Machine-learning estimates, not calculations

Formula, Space group, Case, Theory, Remark, Result
HfO2, Pca21, Cu occupying one Hf site and a vacancy on the Hf sublattice side by side, ML-estimated HSE06, shallow levels aren't counted, ε(0/-1) − E_V 1 eV
w-AlN, -, Ga at an Al site next to a Fe atom at an interstitial site, surrogate HSE06, shallow levels aren't counted, transition level above valence band (+1/0) 3.4 eV
C, Fd-3m, nearest-neighbour pair of a single Co interstitial and an interstitial F atom, ML-HSE06, shallow levels aren't counted, location of ε(0/-1) above the valence band edge 4.88 eV
silicon, -, interstitial Cr next to interstitial K, ML-predicted HSE06, shallow levels aren't counted, ε(+2/+1) above the valence band maximum 0.69 eV
4H-SiC, -, one Ta atom in place of a host C atom immediately neighbouring S on the C sublattice, surrogate HSE06, shallow levels aren't counted, ε(+3/+2) − E_V 1.94 eV
theta-Al2O3, -, Cu_Al substitutional defect immediately neighbouring K at a site normally held by Al, ML-HSE06, shallow levels aren't counted, transition level above valence band (+2/+1) 0.21 eV